Surrogate-model predictions

{"compound": "α-Al2O3", "system": "nearest-neighbor pair of a N_i interstitial and a Sc atom occupying an Al site", "method": "ML-HSE06", "binding energy of the complex formed via Sc_Al(0) + N_i(+2) → Sc_Al–N_i(+2) [eV]": 0.33}
{"compound": "bcc Nb", "system": "vacancy-mediated Na_Nb (V_Nb partner)", "method": "ML-predicted r2SCAN", "migration enthalpy [eV]": 1.13}
{"compound": "rutile GeO2", "space_group": "P42/mnm", "system": "single Cu interstitial next to Ca occupying one Ge site", "method": "ML-predicted HSE06", "binding energy (positive if they attract) (Ca_Ge(-2) + Cu_i(+1) → Ca_Ge–Cu_i(-1)) [eV]": 1.25}
{"compound": "monoclinic HfO2", "system": "P_Hf-P_O complex", "method": "surrogate HSE06", "remark": "shallow levels aren't counted", "ε(0/-2) referenced to the valence band edge [eV]": 4.54}
{"compound": "baddeleyite (ZrO2)", "system": "Li on Zr's site next to Zn on Zr's site", "method": "surrogate HSE06", "binding energy (positive if they attract) (Li_Zr(0) + Zn_Zr(0) → Li_Zr–Zn_Zr(0)) [eV]": 1.21}
{"compound": "α-quartz SiO2", "system": "Hf_Si-Se_O pair", "method": "ML-predicted HSE06", "remark": "shallow levels aren't counted", "+2/+1 ionization level above the VBM [eV]": 1.34}
{"compound": "diamond cubic Si", "system": "nearest-neighbor pair of an extra, interstitial Na atom and a C atom at an interstitial site", "method": "surrogate HSE06", "remark": "shallow levels aren't counted", "depth of the +1/0 level below the CBM [eV]": 0.55}
{"compound": "wurtzite AlN", "space_group": "P63mc", "system": "Ca on Al's site next to Mn on Al's site", "method": "ML-predicted HSE06", "charge-conserving binding energy for Ca_Al(-1) + Mn_Al(-1) → Ca_Al–Mn_Al(-2) [eV]": -0.51}
{"compound": "β-Ga2O3", "system": "Ca substituting for Ga next to an O vacancy", "method": "ML-HSE06", "remark": "shallow levels aren't counted", "transition level above valence band (+1/-1) [eV]": 3.27}
{"compound": "4H-SiC", "space_group": "P63mc", "system": "beryllium interstitial beside substitutional oxygen on the carbon sublattice", "method": "estimated HSE06", "remark": "shallow levels aren't counted", "(+1/0) level measured from the valence band maximum [eV]": 2.21}
{"compound": "zinc-blende ZnTe", "system": "Si_Te-C_i complex", "method": "estimated HSE06", "remark": "shallow levels aren't counted", "location of ε(0/-2) above the valence band edge [eV]": 1.34}
{"compound": "HfZrO4", "space_group": "Pc", "system": "nearest-neighbor pair of a manganese atom occupying a zirconium site and a germanium atom occupying a hafnium site, an ordered alloy", "method": "ML-estimated HSE06", "remark": "shallow levels aren't counted", "energy of the +1/0 transition below the conduction band bottom [eV]": 4.42}
{"compound": "hexagonal BN", "system": "B on N's site next to Li on B's site", "method": "ML-estimated HSE06", "binding energy (attraction positive) for B_N(0) + Li_B(-2) → B_N–Li_B(-2) [eV]": 0.41}
{"compound": "zincite (ZnO)", "system": "single Ga atom replacing Zn with the Be interstitial as its nearest neighbour", "method": "ML-predicted HSE06", "remark": "shallow levels aren't counted", "transition level below conduction band (+3/+1) [eV]": 0.18}
{"compound": "β-Si3N4", "system": "complex of a missing silicon atom and a chromium atom at an interstitial site", "method": "ML-HSE06", "remark": "shallow levels aren't counted", "-1/-2 level below the conduction band minimum [eV]": 3.24}
{"compound": "anatase TiO2", "space_group": "I41/amd", "system": "Al on Ti's site next to Hf on Ti's site", "method": "ML-estimated HSE06", "binding energy (positive if they attract) (Al_Ti(0) + Hf_Ti(0) → Al_Ti–Hf_Ti(0)) [eV]": 0.03}
{"compound": "GaSb", "system": "Ga-site W with an adjacent Ga vacancy with charge 0, zinc-blende", "method": "ML-estimated HSE06", "migration energy [eV]": 2.05}
{"compound": "diamond", "system": "nearest-neighbor pair of Pd in place of one C atom and substitutional O on the C sublattice", "method": "surrogate HSE06", "remark": "shallow levels aren't counted", "location of ε(+2/+1) above the valence band edge [eV]": 0.2}
{"compound": "bixbyite In2O3", "space_group": "Ia-3", "system": "Ag_In-Al_In pair", "method": "surrogate HSE06", "binding energy with pair and constituents neutral [eV]": 0.31}
{"compound": "InP", "space_group": "F-43m", "system": "W hopping via vacancies, zinc-blende, on In's site, paired with a vacancy of In, charge 0", "method": "ML-predicted r2SCAN", "hopping barrier for long-range diffusion [eV]": 2.14}
{"compound": "Si2N2O", "space_group": "Cmc21", "system": "In migration by the interstitial mechanism, orthorhombic, charge +3", "method": "ML-predicted r2SCAN", "migration enthalpy [eV]": 0.94}
{"compound": "wurtzite GaN", "space_group": "P63mc", "system": "complex of substitutional silver on the gallium sublattice and copper replacing a gallium atom", "method": "estimated HSE06", "remark": "shallow levels aren't counted", "ε(+1/0) − E_V [eV]": 0.07}
{"compound": "CdTe", "system": "interstitial Ti atom in the +1 charge state, zinc-blende", "method": "ML-estimated r2SCAN", "energy barrier for diffusion (excluding formation) [eV]": 1}
{"compound": "InGaZnO4", "space_group": "P2/m", "system": "complex of an Al_Zn substitution and a Ti atom occupying a Zn site, an ordered alloy", "method": "surrogate HSE06", "binding energy for all-neutral constituents [eV]": -0.59}